Predictions of a model fitted to DFT for materials that may not exist (not first-principles results):

compound & theory & remark & static relative permittivity \\
\hline
melt-quenched amorphous TaYHfOx (Ta:Y:Hf = 48:44:8) & ML-r2SCAN meta-GGA & a learned potential made the glass & 19.4 \\
melt-quenched amorphous PbAlOx (Pb:Al = 66:34) & ML-r2SCAN meta-GGA & a learned potential made the glass & 16.5 \\